These calculated values have been blurred a little, so none is exact

{"compound": "ferroelectric orthorhombic HfO₂", "system": "Ti–vacancy defect pair (TiHf–VHf)", "method": "approximate HSE06", "remark": "Ti_Hf–v_Hf(+2) can rearrange into a lower defect; the host may rearrange around Ti_Hf–v_Hf(+2); the host may rearrange around Ti_Hf–v_Hf(0); Ti_Hf–v_Hf can rearrange into a lower defect", "transition level above valence band (+2/0) [eV]": 0.88}
{"compound": "wurtzite GaN", "system": "Ge–H defect pair (Ge_{Ga}–Hᵢ)", "method": "approximate HSE06", "transition level above valence band (+2/0) [eV]": 1.67}